Formula; Space group; System; Theory; Heat capacity weighted anharmonic linewidth percent of frequency
trigonal InGeTe3; #150; for T = 300 K; ML-r2SCAN+rVV10; 2.7